an ML model of the study of a defect (r2SCAN+rVV10, against HSE06's band edges) predicts that a substitutional N impurity at the Ge site (N_Ge) in GeAs2Se4 in R-3m (remark: further charges may be stable) has a defect's formation energy in mid-gap, under the growth that favours it of 1.59 eV.
ML-r2SCAN+rVV10 with HSE06 band edges gives a substitutional Yb impurity at the Al site (Yb_Al) in InAl15C8S8 in C2 (growth conditions giving the lowest defect formation energy) (remark: further charges may be stable) a formation energy with Fermi level in mid gap of 3.09 eV.
an ML model of the study of a defect (r2SCAN, against HSE06's band edges) predicts that H in an interstitial position (H_i) in Fe2Cu5S3O5 in P-1 (remark: further charges may be stable) has a defect's formation energy in mid-gap, under the growth that favours it of 0.76 eV.
ML-r2SCAN with HSE06 band edges predicts that a Br interstitial (Br_i) in PmP2O6Br in P2_1 (growth conditions giving the lowest defect formation energy) (remark: further charges may be stable) has a formation energy with Fermi level in mid gap of 2.34 eV.
an ML model of the study of a defect (r2SCAN+rVV10, against HSE06's band edges) gives interstitial O in La3MoS6 in P21/m (remark: further charges may be stable) a defect's formation energy in mid-gap, under the growth that favours it of 1.53 eV.
an ML model of the study of a defect (r2SCAN+rVV10, against HSE06's band edges) gives F on Se's site in LiFeSe2 in P1 (remark: further charges may be stable) a defect's formation energy in mid-gap, under the growth that favours it of 1.68 eV.
an ML model of the study of a defect (r2SCAN, against HSE06's band edges) predicts that a substitutional Pm impurity at the Ni site (Pm_Ni) in Ni2V4O9 in C2/c (remark: further charges may be stable) has a defect's formation energy in mid-gap, under the growth that favours it of 2.00 eV.
ML-r2SCAN with HSE06 band edges gives antisite Mg on the Ba sublattice (Mg_Ba) in BaCaMgHgS4 in P-1 (growth conditions giving the lowest defect formation energy) (remark: further charges may be stable) a formation energy with Fermi level in mid gap of 0.96 eV.
an ML model of the study of a defect (r2SCAN, against HSE06's band edges) predicts that Ti in an interstitial position (Ti_i) in InGaO3 in P6_3/mmc (remark: further charges may be stable) has a defect's formation energy in mid-gap, under the growth that favours it of 0.00 eV.
ML-r2SCAN with HSE06 band edges predicts that a vacant In site (Va_In) in Y3LuInGa3O12 in P-1 (growth conditions giving the lowest defect formation energy) (remark: further charges may be stable) has a formation energy with Fermi level in mid gap of 2.95 eV.
ML-r2SCAN+rVV10 with HSE06 band edges predicts that a substitutional N impurity at the S site (N_S) in K2CuAuS4 in Amm2 (growth conditions giving the lowest defect formation energy) (remark: further charges may be stable) has a formation energy with Fermi level in mid gap of 3.54 eV.
ML-r2SCAN+rVV10 with HSE06 band edges predicts that S vacancy in La3SbS6 in P21 (in the growth that favours it most) (remark: further charges may be stable) has a formation energy with Fermi level in mid gap of 1.46 eV.